Predictions of a model fitted to DFT for materials that may not exist (not calculations)

amorphous As51Se49 / ML-r2SCAN+rVV10 (remark: a learned potential made the glass) / E-modulus 16 GPa
amorphous hafnium lanthanum tungsten oxynitride (Hf0.68La0.18W0.14O1.516N0.356) / ML-r2SCAN+rVV10 (remark: a learned potential made the glass) / E-modulus 121 GPa
amorphous zirconium aluminum yttrium oxynitride (Zr0.53Al0.35Y0.12O1.513N0.168) / ML-r2SCAN+rVV10 (remark: a learned potential made the glass) / E-modulus 141 GPa
a-P0.48C0.39H0.13 (ρ = 1.688 g/cm³) / ML-r2SCAN+rVV10 (remark: a learned potential made the glass) / E-modulus 71 GPa